A fitted model's guesses for real and hypothetical materials (not calculations).

When Y<sub>2</sub>Ir<sub>3</sub>NiSi<sub>4</sub> (yttrium iridium nickel silicide) (P-4m2) is calculated with ML-r2SCAN meta-GGA, the ε″ (interband, 1.25 eV) is 32.3.
We ran ML-r2SCAN meta-GGA on Ta<sub>2</sub>P<sub>2</sub>Pd<sub>3</sub>O<sub>16</sub> (P-1) (at 300 K) and found that its frequency below which phonons contribute 90% of κ<sub>L</sub> is 162 1/cm.
We ran ML-r2SCAN+rVV10 shifted to the HSE06 gap on Cs<sub>9</sub>Rb<sub>10</sub>Na<sub>9</sub>Cu<sub>2</sub>As<sub>10</sub> (P3m1) and found that its refractive index for 589 nm light polarised normal to the c axis is 3.12.
When the Ca-Rh-Ti compound CaRhTi (P-6m2) is calculated with ML-r2SCAN meta-GGA, the electrical resistivity times electron MFP is 15.8 ×10⁻¹⁶ Ω m².